{"formula": "monoclinic tantala", "sg": "C2/m", "case": "oxygen vacancy diffusion, ion charge: -2, path: the easiest", "xc": "ML-r2SCAN on a learned potential's paths", "migration energy ΔEm [eV]": 1.03}
{"formula": "monoclinic Fe3Rh", "sg": "C2/m", "case": "iron vacancy diffusion, path: the easiest", "xc": "ML-r2SCAN on a learned potential's paths", "migration energy ΔEm [eV]": 0.78}
{"formula": "orthorhombic AsO4Ta", "sg": "Pmna", "case": "arsenic vacancy diffusion, ion charge: 2, path: the easiest", "xc": "ML-HSE06 on a learned potential's paths", "migration energy ΔEm [eV]": 1.63}
{"formula": "monoclinic MnO5Re", "sg": "P2_1/c", "case": "rhenium vacancy diffusion, ion charge: 3, path: the easiest", "xc": "ML-r2SCAN on a learned potential's paths", "migration energy ΔEm [eV]": 2.71}
{"formula": "orthorhombic LiBr·H2O", "sg": "Cmcm", "case": "hydrogen vacancy diffusion, ion charge: 1, path: the easiest", "xc": "ML-HSE06 on a learned potential's paths", "migration energy ΔEm [eV]": 0.26}
{"formula": "rhombohedral antimony sulfide", "sg": "R-3m", "case": "sulfur vacancy diffusion, ion charge: -2, path: the easiest", "xc": "ML-r2SCAN+rVV10 on a learned potential's paths", "migration energy ΔEm [eV]": 0.61}
{"formula": "monoclinic P8Sr5", "sg": "C2/m", "case": "strontium vacancy diffusion, ion charge: 2, path: the easiest", "xc": "ML-r2SCAN+rVV10 on a learned potential's paths", "migration energy ΔEm [eV]": 1.48}
{"formula": "cubic ordered MgSe0.875S0.125", "sg": "F-43m", "case": "Mg_i migration, ion charge: 2, path: the easiest", "xc": "ML-r2SCAN on a learned potential's paths", "migration energy ΔEm [eV]": 0.99}
{"formula": "Zn", "sg": "Im-3m", "case": "Zn migration by the interstitial mechanism, path: the easiest", "xc": "ML-r2SCAN on a learned potential's paths", "migration energy ΔEm [eV]": 0.01}
{"formula": "Lu2Ge2O7", "sg": "Fd-3m", "case": "Lu migration by the vacancy mechanism, charge: 3, path: the easiest", "xc": "ML-r2SCAN on a learned potential's paths", "migration energy ΔEm [eV]": 2.75}
{"formula": "ThZrZn4O8", "sg": "P1", "case": "Zn migration by the vacancy mechanism, charge: 2, path: the easiest", "xc": "ML-HSE06 on a learned potential's paths", "migration energy ΔEm [eV]": 0.84}
{"formula": "double perovskite NbO6ScSr2", "sg": "P2_1/c", "case": "strontium vacancy diffusion, ion charge: 3, path: the easiest", "xc": "ML-HSE06 on a learned potential's paths", "migration energy ΔEm [eV]": 3.16}
{"formula": "monoclinic lanthanum niobate", "sg": "P2_1/c", "case": "oxygen vacancy diffusion, ion charge: -2, path: the easiest", "xc": "ML-r2SCAN on a learned potential's paths", "migration energy ΔEm [eV]": 0.46}
{"formula": "monoclinic GeO32Ti12W2", "sg": "C2", "case": "titanium vacancy diffusion, ion charge: 2, path: the easiest", "xc": "ML-r2SCAN on a learned potential's paths", "migration energy ΔEm [eV]": 2.06}
{"formula": "Ba3GeSe", "sg": "Pnma", "case": "Ba migration by the vacancy mechanism, charge: 2, path: the easiest", "xc": "ML-HSE06 on a learned potential's paths", "migration energy ΔEm [eV]": 0.48}
{"formula": "hexagonal Ba3Nb2O9Sr", "sg": "P6_3/mmc", "case": "barium vacancy diffusion, ion charge: 1, path: the easiest", "xc": "ML-HSE06 on a learned potential's paths", "migration energy ΔEm [eV]": 1.68}
{"formula": "cubic ordered GaSb0.75P0.25", "sg": "P-43m", "case": "gallium vacancy diffusion, ion charge: 3, path: the easiest", "xc": "ML-r2SCAN+rVV10 on a learned potential's paths", "migration energy ΔEm [eV]": 1.52}
{"formula": "rhombohedral HgO2Pb", "sg": "R-3m", "case": "O_i migration, path: the easiest", "xc": "ML-HSE06 on a learned potential's paths", "migration energy ΔEm [eV]": 0.86}
{"formula": "rhombohedral AgAtCd2O6", "sg": "R3", "case": "oxygen vacancy diffusion, path: the easiest", "xc": "ML-r2SCAN on a learned potential's paths", "migration energy ΔEm [eV]": 0.78}
{"formula": "Ca2MgS3", "sg": "Pnma", "case": "Mg migration by the vacancy mechanism, charge: 2, path: the easiest", "xc": "ML-HSE06 on a learned potential's paths", "migration energy ΔEm [eV]": 1.64}
{"formula": "La3C2", "sg": "P4/mbm", "case": "La migration by the interstitial mechanism, path: the easiest", "xc": "ML-r2SCAN on a learned potential's paths", "migration energy ΔEm [eV]": 0.30}
{"formula": "tetragonal InNb3O24P6", "sg": "I-42d", "case": "phosphorus vacancy diffusion, ion charge: 2, path: the easiest", "xc": "ML-r2SCAN on a learned potential's paths", "migration energy ΔEm [eV]": 2.18}
{"formula": "hexagonal neodymium indate", "sg": "P6_3cm", "case": "neodymium vacancy diffusion, ion charge: 3, path: the easiest", "xc": "ML-HSE06 on a learned potential's paths", "migration energy ΔEm [eV]": 2.82}
{"formula": "monoclinic NiYZn11", "sg": "C2/m", "case": "yttrium vacancy diffusion, path: the easiest", "xc": "ML-r2SCAN on a learned potential's paths", "migration energy ΔEm [eV]": 2.78}